Properties predicted by machine learning (not calculations).

ML-DFT (r2SCAN) run on Ag4Au5Te (space group P-1) finished: V/N = 18.8 Å3/atom